Estimates, from a fitted model

Each compound, then its ML-estimated band gap [eV]
Na0.6Tl0.4GaS2 = 2.8
Zn1.57Cd1.43P2 = 1.0
Mg2MnO2 = 3.1
RbGaSi2S2Se4 = 3.0
RbS3BiAg2 = 1.5
BaPd(BrO3)4 = 2.3
Sr4Ge3Cl2O9 = 4.8
Sr2H2N4O9 = 3.7
LiB3P2S10 = 3.4
KSb(SeO4)2 = 4.0
Cs3In2Br6Cl3 = 3.7
NaEuH3 = 1.8
CuNaSBr = 1.9
K3Sb2I9 = 2.0
Mg5TaGd3O12 = 5.3
Sr6Cd6ZrSe14 = 2.2
K0.04Cs1.96Ba3P4O14 = 6.4
CdSe0.5O0.5 = 1.5
La0.95Dy0.05BiSSeO = 0.49
Sr2Zn0.91Ni0.09TeO6 = 4.1
La0.8Eu0.2O2 = 2.4
KSmCd3Se3S2 = 2.1
Ce(GaS2)3 = 2.3
CdSi2O5 = 5.3
AgSe = 0.8
CaTi2S5 = 0.9
Cs3Sb0.3Bi1.7Cl9 = 3.0
Ag2SnPd2S5 = 1.2
Ga4SnTe7 = 1.2
NaAlZn2O4 = 4.3
La0.2Dy1.8Se3 = 1.6
RbIn4.95Ga0.05S6 = 2.3